Values estimated by a neural network for materials that may not exist

Formula  Method  Schottky barrier Φ_n [eV]
ruthenium aluminide (110) bonded to corundum-type alumina(011̄2)  ML-r2SCAN+rVV10 with HSE06 band edges  4.09
nickel(001) bonded to lanthanum phosphate (010)  ML-r2SCAN+rVV10 with HSE06 band edges  3.55
CuAu(101) bonded to lanthanum phosphate (010)  ML-r2SCAN+rVV10 with HSE06 band edges  3.97
Ti(0001) on Ta2O5(100) (B-type pentoxide structure)  ML-r2SCAN+rVV10 with HSE06 band edges  0.77
V(110) on Al-ended LiAlO2(101) (γ-LiAlO2 structure)  ML-r2SCAN+rVV10 with HSE06 band edges  2.55
TiN(001) on BaF2(111) (fluorite structure)  ML-r2SCAN+rVV10 with HSE06 band edges  1.71
tin(100) bonded to lead tungstate (001)  ML-r2SCAN+rVV10 with HSE06 band edges  1.13
iron(110) bonded to strontium hafnate (001)  ML-r2SCAN+rVV10 with HSE06 band edges  1.64
magnesium(0001) bonded to Ti-terminated calcium titanate (010)  ML-r2SCAN+rVV10 with HSE06 band edges  0.07
rhodium(001) bonded to Sr-terminated strontium stannate (010)  ML-r2SCAN+rVV10 with HSE06 band edges  0.63
Pb(111) on YF3(001) (β-YF3 structure)  ML-r2SCAN+rVV10 with HSE06 band edges  4.16
gold(001) bonded to magnesium tungstate (010)  ML-r2SCAN+rVV10 with HSE06 band edges  1.54
rhenium(0001) bonded to yttrium orthoaluminate (100)  ML-r2SCAN+rVV10 with HSE06 band edges  3.21
Pt₃Sn(111) bonded to lanthanum phosphate (010)  ML-r2SCAN+rVV10 with HSE06 band edges  4.23
CuAu(101) on HfO2(101) (tetragonal zirconia structure)  ML-r2SCAN+rVV10 with HSE06 band edges  2.52
Co(0001) on NaTaO3(010) (orthorhombic perovskite structure)  ML-r2SCAN+rVV10 with HSE06 band edges  0.40